Estimates for ideal, clean interfaces

Ir(111)/cubic perovskite-type KMgF3(110) interface / ML-r2SCAN+rVV10 (remark: this method failed a lab check: a work of adhesion's change between two substrates) / work of separation: 0.53 J/m²
WC(11-20)/CaMg2As2(0001) interface / ML-r2SCAN+rVV10 (remark: this method failed a lab check: work of separation) / work of separation: 1.84 J/m²
Ni3P(110)/BaF2(110) interface / ML-r2SCAN+rVV10 (remark: this method failed a lab check: work of separation) / work of separation: 0.55 J/m²
Y3Ge4(001)/Fe3Al(100) interface / ML-r2SCAN+rVV10 / work of separation: 2.72 J/m²
PrPt2(100)/BaNbO3(100) interface / ML-r2SCAN+rVV10 / work of separation: 2.34 J/m²
ScAl3(110)/K3As(0001) interface / ML-r2SCAN+rVV10 (remark: this method failed a lab check: work of separation) / work of separation: 0.68 J/m²
Hf2Te(001)/zinc-blende BN(110) interface / ML-r2SCAN+rVV10 (remark: this method failed a lab check: work of separation) / work of separation: 1.11 J/m²
TaSi2(0001)/K2Se(111) interface / ML-r2SCAN+rVV10 (remark: this method failed a lab check: work of separation) / work of separation: 0.46 J/m²
Fm-3m Co2MnSi(111) on I4/mcm TiSb2(101) / ML-r2SCAN+rVV10 / work of separation: 3.13 J/m²
I-4 ZnIn2Te4(001) on C2/c Nb2O5(001) / ML-r2SCAN+rVV10 / work of separation: 0.32 J/m²
Ni2Si(101)/BaF2(111) interface / ML-r2SCAN+rVV10 (remark: this method failed a lab check: work of separation) / work of separation: 0.68 J/m²
Pt(110)/AgInS2(110) interface / ML-r2SCAN+rVV10 (remark: this method failed a lab check: work of separation) / work of separation: 2.17 J/m²
Ba3V2O8(0001)/AlF3(01-12) interface / ML-r2SCAN+rVV10 / work of separation: 0.31 J/m²
R-3m B13C2(01-12) on Fm-3m Au(110) / ML-r2SCAN+rVV10 / work of separation: 2.6 J/m²
hexagonal La(0001)/Rh(111) interface / ML-r2SCAN+rVV10 / work of separation: 4.32 J/m²
BaWO4(001)/ZnGa2O4(100) interface / ML-r2SCAN+rVV10 / work of separation: 1.63 J/m²
Fd-3m LaNi2(111) on F-43m CdSe(111)A / ML-r2SCAN+rVV10 (remark: this method failed a lab check: work of separation) / work of separation: 1.84 J/m²
Mg(10-11)/Sb2Te(0001) interface / ML-r2SCAN+rVV10 / work of separation: 0.73 J/m²
CrB(010)/LiF(100) interface / ML-r2SCAN+rVV10 (remark: this method failed a lab check: work of separation) / work of separation: 1.6 J/m²
Ag3Sn(100)/InF3(0001) interface / ML-r2SCAN+rVV10 (remark: this method failed a lab check: work of separation) / work of separation: 0.52 J/m²
YPt3(100)/PbS(110) interface / ML-r2SCAN+rVV10 (remark: this method failed a lab check: work of separation) / work of separation: 1.84 J/m²
Hf5Te4(110)/LiI(100) interface / ML-r2SCAN+rVV10 (remark: this method failed a lab check: work of separation) / work of separation: 0.4 J/m²
Al(001)/orthorhombic perovskite-type NaTaO3(010) interface / ML-r2SCAN+rVV10 (remark: this method failed a lab check: a work of adhesion's change between two substrates) / work of separation: 0.62 J/m²
NiGe(101)/Li(110) interface / ML-r2SCAN+rVV10 / work of separation: 2.13 J/m²